# Predictions of a model fitted to DFT for possibly hypothetical materials (not simulated directly)

Calculations on a native Cs interstitial in PaCsAs2 (R-3m) (in the growth that favours it most) with ML-r2SCAN with HSE06 band edges (remark: further charges may be stable) yield a formation energy with Fermi level in mid gap of 2.22 eV.
With ML-r2SCAN with HSE06 band edges, we obtain for interstitial H in Ba3Sc4O9 (R-3m) (in the growth that favours it most) (remark: further charges may be stable) a formation energy with Fermi level in mid gap of 0.93 eV.
Calculations on a substitutional Si impurity at the Tl site in Tl2GeS4 (C2/m) with an ML model of the study of a defect (r2SCAN+rVV10, against HSE06's band edges) (remark: further charges may be stable) yield a defect's formation energy in mid-gap, under the growth that favours it of 1.62 eV.
Calculations on an O-on-Ag antisite in Ag2B4O7 (P-1) (in the growth that favours it most) with ML-r2SCAN with HSE06 band edges (remark: further charges may be stable) yield a formation energy with Fermi level in mid gap of 1.26 eV.